Within ML-r²SCAN, CaBi2SiO6 (space group C2/c) is found to have a mean electron mass of 0.86 m_e. Within ML-r²SCAN, SiO₂/HfO₂ (amorphous, oxide dipole layer with Pm/In = 75/25) (remark: a learned potential made the glass; this method failed a lab check; the HfO2 is largely crystalline) is found to have a threshold shift of -0.462 V. Sc₆TeSe₁₂ (space group No. 148) was studied in ML-r²SCAN, where its shear modulus equals 19.3 GPa. Within ML-GW (G₀W₀@r2SCAN), Ga₂Mn₂S₅ (space group No. 164) is found to have a predicted band gap of 1.59 eV. Within an ML model of the study of adsorption in HSE06 (starting from r2SCAN's structures), the (101̄1) Sn₃TiSb₅ surface (space group No. 189) is found to have an adsorption energy of O by HSE06 of -0.31 eV. Within ML-PBEsol, Ta₂TiS₄ (space group No. 12) is found to have a phonon-limited resistivity at 300 K of 101 μΩ cm. the cubic zirconia(110)/aluminum fluoride (112̄0) interface was studied in ML-r2SCAN+rVV10 with HSE06 band edges, where its valence offset (film less substrate) equals 3.97 eV. Within ML-r2SCAN+U+rVV10, Rb2Li3Sc5O10 (space group Cmce) is found to have a predicted band gap of 4.23 eV. Within ML-r²SCAN, the (013) Co2Si-type Ni₂Ge surface is found to have an adsorption energy of CO by r2SCAN of -1.86 eV. Within ML-r2SCAN+rVV10, C₆H₁₄N₄O₆ (space group No. 14) (at 300 kelvin) is found to have an isotopically pure lattice thermal conductivity of 1.79 W/(m K). Within ML-r²SCAN, the (001) surface of Sr3Er2O5Cl2 (space group I4/mmm) (from the bulk band edges) (remark: 4f levels left out) is found to have an ionization energy of 6.21 eV. A neutral O vacancy in Rh4Al2O9 (space group P-3c1) (O-rich) was studied in ML-HSE06, where its defect formation energy equals 3.56 eV.